Q: What does ML-DFT (r2SCAN) give for tetragonal PdBiAgSm (P4/mmm)?
A: The ωp is 4.66 eV.

Task: estimate the ML-DFT (r2SCAN) result for tetragonal RhGa3ZrCa2 (P4/nmm).
Answer: ωp 2.97 eV

Task: estimate the ML-DFT (r2SCAN) result for trigonal Ni6Ga2In6ScY4 (P3m1).
Answer: ωp 3.18 eV

Q: What does ML-DFT (r2SCAN) give for tetragonal CuRuSc2 (P4/mmm)?
A: The ωp is 5.23 eV.

Q: What does ML-r2SCAN, from the Fermi surface give for Gd2Si3 (Imm2)?
A: The average plasma frequency ωp is 2.53 eV.

Q: What does ML-DFT (r2SCAN) give for SrPtNi9 (P63/mmc)?
A: The ωp is 3.83 eV.

Task: estimate the ML-DFT (r2SCAN) result for hexagonal SnCo2Ge (P-6m2).
Answer: ωp 4.82 eV

Q: What does ML-DFT (r2SCAN) give for VCr2Ga6 (P6/mmm)?
A: The ωp is 2.66 eV.

Task: estimate the ML-DFT (r2SCAN) result for hexagonal InCoY (P-62m).
Answer: ωp 2.05 eV

Q: What does ML-DFT (r2SCAN) give for tetragonal Pr2SbO2 (I4/mmm)?
A: The ωp is 4.30 eV.

Q: What does ML-DFT (r2SCAN) give for tetragonal Ga7PtBa2 (P-4m2)?
A: The ωp is 4.27 eV.

Task: estimate the ML-DFT (r2SCAN) result for tetragonal Ga3Au4La2Si (P-4m2).
Answer: ωp 4.72 eV